Q: What does ML-DFT-r2SCAN give for hexagonal Sc4RuAl12 (space group P63/m)?
A: The σ_abs/V for a small spherical nanoparticle in water at λ = 700–1350 nm is 4.39 μm²/μm³.

Task: estimate the ML-DFT-r2SCAN result for tetragonal Nb2MnTa (space group P4/mmm).
Answer: σ_abs/V for a small spherical nanoparticle in water at λ = 700–1350 nm 3.99 μm²/μm³

Q: What does ML-DFT-r2SCAN give for monoclinic Ba3Sn4Zn4 (space group C2/m)?
A: The σ_abs/V for a small spherical nanoparticle in water at λ = 700–1350 nm is 4.10 μm²/μm³.

Q: What does ML-DFT-r2SCAN give for monoclinic MnPt2Zn2 (space group C2/m)?
A: The σ_abs/V for a small spherical nanoparticle in water at λ = 700–1350 nm is 5.32 μm²/μm³.